A fitted model's guesses for known or invented materials:

| compound | functional | result |
|---|---|---|
| ZnS0.1875Te0.8125/Zn0.8125Mg0.1875S0.25Se0.75 on GaAs(001) | ML-HSE06 with spin–orbit coupling | predicted Eg(Zn₀.₈₁₂₅Mg₀.₁₈₇₅S₀.₂₅Se₀.₇₅) 2.67 eV |
| InGaAs (In content 56.25%)/SiGe (Ge content 21.875%), strained to Ge (110) | ML-HSE06 with spin–orbit coupling | predicted Eg(Si₀.₇₈₁₂₅Ge₀.₂₁₈₇₅) 0.90 eV |
| In₀.₃₁₂₅Al₀.₆₈₇₅As₀.₃₇₅P₀.₆₂₅/Zn₀.₃₁₂₅Cd₀.₆₈₇₅S₀.₇₅Se₀.₂₅, strained to Si₀.₂₅Ge₀.₇₅ (001) | ML-HSE06 with spin–orbit coupling | predicted Eg(Zn₀.₃₁₂₅Cd₀.₆₈₇₅S₀.₇₅Se₀.₂₅) 2.00 eV |
| In0.125Al0.625Ga0.25As/GaAs0.9375Sb0.0625 on GaP(001) | ML-HSE06 with spin–orbit coupling | predicted Eg(GaAs₀.₉₃₇₅Sb₀.₀₆₂₅) 1.20 eV |
| In₀.₅Al₀.₃₁₂₅Ga₀.₁₈₇₅As/InAsP (P content 12.5%), strained to In₀.₇₅Al₀.₂₅As (001) | ML-HSE06 with spin–orbit coupling | predicted Eg(InAs₀.₈₇₅P₀.₁₂₅) 0.443 eV |
| Al₀.₆₂₅Ga₀.₃₇₅As₀.₃₇₅P₀.₆₂₅/AlAsP (P content 50%), strained to GaAs (110) | ML-HSE06 with spin–orbit coupling | predicted Eg(AlAs₀.₅P₀.₅) 1.99 eV |
| GaSb/InAs0.125Sb0.875 on GaSb(001) | ML-HSE06 with spin–orbit coupling | predicted Eg(InAs₀.₁₂₅Sb₀.₈₇₅) 0.100 eV |
| AlGaSb (Al content 56.25%)/InAsP (P content 18.75%), strained to InP (001) | ML-HSE06 with spin–orbit coupling | predicted Eg(InAs₀.₈₁₂₅P₀.₁₈₇₅) 0.532 eV |
| In0.3125Al0.6875As0.5625Sb0.4375/InP0.6875Sb0.3125 on GaSb(001) | ML-HSE06 with spin–orbit coupling | predicted Eg(InP₀.₆₈₇₅Sb₀.₃₁₂₅) 0.502 eV |
| In₀.₈₁₂₅Ga₀.₁₈₇₅As₀.₅P₀.₅/Al₀.₂₅Ga₀.₇₅As₀.₃₁₂₅Sb₀.₆₈₇₅, strained to GaAs (001) | ML-HSE06 with spin–orbit coupling | predicted Eg(Al₀.₂₅Ga₀.₇₅As₀.₃₁₂₅Sb₀.₆₈₇₅) 0.85 eV |
| In0.1875Al0.8125As0.5P0.5/In0.5Al0.5As on In0.375Al0.625As(001) | ML-HSE06 with spin–orbit coupling | predicted Eg(In₀.₅Al₀.₅As) 1.47 eV |
| CdSe/InPSb (Sb content 43.75%), strained to InAs (110) | ML-HSE06 with spin–orbit coupling | predicted Eg(InP₀.₅₆₂₅Sb₀.₄₃₇₅) 0.544 eV |
| Zn0.3125Mg0.6875Se/GaSb on InP(001) | ML-HSE06 with spin–orbit coupling | predicted Eg(GaSb) 0.70 eV |
| InAs/In₀.₄₃₇₅Ga₀.₅₆₂₅As₀.₃₁₂₅Sb₀.₆₈₇₅, strained to InP (001) | ML-HSE06 with spin–orbit coupling | predicted Eg(In₀.₄₃₇₅Ga₀.₅₆₂₅As₀.₃₁₂₅Sb₀.₆₈₇₅) 0.321 eV |
| AlAsP (P content 93.75%)/In₀.₄₃₇₅Al₀.₄₃₇₅Ga₀.₁₂₅As, strained to InAs₀.₅₆₂₅P₀.₄₃₇₅ (001) | ML-HSE06 with spin–orbit coupling | predicted Eg(In₀.₄₃₇₅Al₀.₄₃₇₅Ga₀.₁₂₅As) 1.06 eV |
| AlGaN (Al content 37.5%)/GaSb, strained to GaN (0001) | ML-HSE06 with spin–orbit coupling | predicted Eg(GaSb) 0.562 eV |
| MgSe/InAs0.625P0.1875Sb0.1875 on InP(001) | ML-HSE06 with spin–orbit coupling | predicted Eg(InAs₀.₆₂₅P₀.₁₈₇₅Sb₀.₁₈₇₅) 0.271 eV |
| ZnSeTe (Te content 56.25%)/Hg₀.₂₅Cd₀.₇₅S₀.₃₇₅Se₀.₄₃₇₅Te₀.₁₈₇₅, strained to Zn₀.₀₃Cd₀.₉₇S (110) | ML-HSE06 with spin–orbit coupling | predicted Eg(Hg₀.₂₅Cd₀.₇₅S₀.₃₇₅Se₀.₄₃₇₅Te₀.₁₈₇₅) 0.94 eV |
| In₀.₅Al₀.₃₁₂₅Ga₀.₁₈₇₅P/InAlP (In content 50%), strained to In₀.₅Al₀.₅P (001) | ML-HSE06 with spin–orbit coupling | predicted Eg(In₀.₅Al₀.₅P) 2.19 eV |
| Al₀.₉₃₇₅Ga₀.₀₆₂₅As₀.₉₃₇₅P₀.₀₆₂₅/InAsP (P content 68.75%), strained to GaSb (001) | ML-HSE06 with spin–orbit coupling | predicted Eg(InAs₀.₃₁₂₅P₀.₆₈₇₅) 0.70 eV |
| ZnCdSe (Zn content 25%)/GaAsSb (Sb content 93.75%), strained to Zn₀.₁₂₅Cd₀.₈₇₅Se (001) | ML-HSE06 with spin–orbit coupling | predicted Eg(GaAs₀.₀₆₂₅Sb₀.₉₃₇₅) 0.614 eV |
| InGaAs (In content 12.5%)/InAlAs (In content 37.5%), strained to AlAs₀.₂₅Sb₀.₇₅ (001) | ML-HSE06 with spin–orbit coupling | predicted Eg(In₀.₃₇₅Al₀.₆₂₅As) 1.29 eV |
| InAs0.4375P0.5625/In0.625Ga0.375As0.375P0.625 on In0.5625Ga0.4375As(001) | ML-HSE06 with spin–orbit coupling | predicted Eg(In₀.₆₂₅Ga₀.₃₇₅As₀.₃₇₅P₀.₆₂₅) 1.03 eV |
| InAlP (In content 37.5%)/In₀.₅Al₀.₁₈₇₅Ga₀.₃₁₂₅P, strained to GaAs (001) | ML-HSE06 with spin–orbit coupling | predicted Eg(In₀.₅Al₀.₁₈₇₅Ga₀.₃₁₂₅P) 2.16 eV |
| InGaAs (In content 31.25%)/HgZnSe (Hg content 6.25%), strained to InP (001) | ML-HSE06 with spin–orbit coupling | predicted Eg(Hg₀.₀₆₂₅Zn₀.₉₃₇₅Se) 1.74 eV |
| SiGe (Ge content 96.875%)/Ge, strained to GaAs (001) | ML-HSE06 with spin–orbit coupling | predicted Eg(Ge) 0.71 eV |
| Ge/SiGe (Ge content 62.5%), strained to Si₀.₁₈₇₅Ge₀.₈₁₂₅ (001) | ML-HSE06 with spin–orbit coupling | predicted Eg(Si₀.₃₇₅Ge₀.₆₂₅) 0.85 eV |
| In₀.₀₆₂₅Ga₀.₉₃₇₅As₀.₅P₀.₅/ZnMgSe (Zn content 93.75%), strained to GaAs (110) | ML-HSE06 with spin–orbit coupling | predicted Eg(Zn₀.₉₃₇₅Mg₀.₀₆₂₅Se) 2.39 eV |
| Al0.0625Ga0.9375N/In0.25Al0.4375Ga0.3125N on AlN(10−10) | ML-HSE06 with spin–orbit coupling | predicted Eg(In₀.₂₅Al₀.₄₃₇₅Ga₀.₃₁₂₅N) 3.05 eV |
| GaAsSb (Sb content 87.5%)/In₀.₇₅Ga₀.₂₅As₀.₈₁₂₅Sb₀.₁₈₇₅, strained to GaSb (001) | ML-HSE06 with spin–orbit coupling | predicted Eg(In₀.₇₅Ga₀.₂₅As₀.₈₁₂₅Sb₀.₁₈₇₅) 0.136 eV |
| CdS/InAlAs (In content 68.75%), strained to InP (110) | ML-HSE06 with spin–orbit coupling | predicted Eg(In₀.₆₈₇₅Al₀.₃₁₂₅As) 1.02 eV |
| InGaSb (In content 50%)/In₀.₃₁₂₅Al₀.₆₈₇₅As₀.₁₈₇₅P₀.₈₁₂₅, strained to InP (001) | ML-HSE06 with spin–orbit coupling | predicted Eg(In₀.₃₁₂₅Al₀.₆₈₇₅As₀.₁₈₇₅P₀.₈₁₂₅) 1.67 eV |